Surrogate-model predictions

surrogate r2SCAN+rVV10 predicts that the hexagonal Ti2InN (10-10)/tetragonal NbAs (103) interface has a work of separation (WoS) of 1.65 J/m2.

surrogate r2SCAN+rVV10 gives Pm-3m BaMoO3(100) on F-43m InSb(100) (remark: this method failed a lab check: work of separation) a work of separation (WoS) of 0.95 J/m2.

surrogate r2SCAN+rVV10 predicts that I41/a SrWO4(101) on R-3c AlF3(01-12) has a work of separation (WoS) of 0.37 J/m2.

surrogate r2SCAN+rVV10 predicts that the cubic ZrMo2 (111)/tetragonal MoSi2 (110) interface has a work of separation (WoS) of 4.7 J/m2.

surrogate r2SCAN+rVV10 predicts that the hexagonal Nb4AlC3 (0001)/orthorhombic RuGa2 (010) interface (remark: this method failed a lab check: work of separation) has a work of separation (WoS) of 3.95 J/m2.

surrogate r2SCAN+rVV10 gives the tetragonal TaP (101)/trigonal SnSe2 (0001) interface (remark: this method failed a lab check: work of separation) a work of separation (WoS) of 1.86 J/m2.

surrogate r2SCAN+rVV10 predicts that the orthorhombic V3B4 (001)/tetragonal NbP (101) interface has a work of separation (WoS) of 4.08 J/m2.

surrogate r2SCAN+rVV10 gives the fcc Cu (110)/B2 ErMg (110) interface a work of separation (WoS) of 2.89 J/m2.

surrogate r2SCAN+rVV10 gives the phase III KNO3 (11-20)/monoclinic Cu2SiS3 (010) interface a work of separation (WoS) of 0.48 J/m2.

surrogate r2SCAN+rVV10 gives the AlB2-type YSi2 (11-20)/tetragonal BaTe2 (112) interface (remark: this method failed a lab check: work of separation) a work of separation (WoS) of 0.85 J/m2.

surrogate r2SCAN+rVV10 predicts that the orthorhombic GeSe (100)/cubic Ar (111) interface has a work of separation (WoS) of 0.13 J/m2.

surrogate r2SCAN+rVV10 gives the hexagonal PtSb (10-11)/cubic ZnSe (111)B interface (remark: this method failed a lab check: work of separation) a work of separation (WoS) of 1.22 J/m2.

surrogate r2SCAN+rVV10 gives the cubic YZn (100)/delafossite PtCoO2 (0001) interface a work of separation (WoS) of 6.1 J/m2.

surrogate r2SCAN+rVV10 gives the hexagonal Tm (0001)/orthorhombic FeP2 (010) interface (remark: this method failed a lab check: work of separation) a work of separation (WoS) of 3.66 J/m2.

surrogate r2SCAN+rVV10 gives the cubic YZn (100)/cubic ScPt3 (100) interface a work of separation (WoS) of 4.44 J/m2.

surrogate r2SCAN+rVV10 predicts that Fm-3m Co2MnGa(111) on I4/mmm Gd2BiO2(101) has a work of separation (WoS) of 2.25 J/m2.

surrogate r2SCAN+rVV10 predicts that the tetragonal Zr2Ni (110)/hexagonal Cd (0001) interface has a work of separation (WoS) of 2.44 J/m2.

surrogate r2SCAN+rVV10 predicts that the orthorhombic Ir2Si (001)/rhombohedral TiNb3O6 (10-11) interface (remark: this method failed a lab check: work of separation) has a work of separation (WoS) of 1.58 J/m2.

surrogate r2SCAN+rVV10 gives the interface between Pb (111) and PdCoO2 (01−11) (remark: this method has passed no lab check, and failed one on pairs that react) an interfacial cleavage energy of 1.66 J/m2.

surrogate r2SCAN+rVV10 predicts that the monoclinic InNbO4 (010)/cubic BaTe (100) interface has a work of separation (WoS) of 1.25 J/m2.

surrogate r2SCAN+rVV10 predicts that P4/mcc TaTe4(110) on Fm-3m Rh(110) has a work of separation (WoS) of 2.47 J/m2.

surrogate r2SCAN+rVV10 predicts that the cubic RbCaF3 (100)/hexagonal SrAgP (10-14) interface has a work of separation (WoS) of 0.92 J/m2.

surrogate r2SCAN+rVV10 predicts that the orthorhombic ScGe (010)/monoclinic Ta2Se3 (10-1) interface has a work of separation (WoS) of 1.07 J/m2.

surrogate r2SCAN+rVV10 gives the face-centered cubic Ag (111)/C15 NdMg2 (111) interface a work of separation (WoS) of 1.88 J/m2.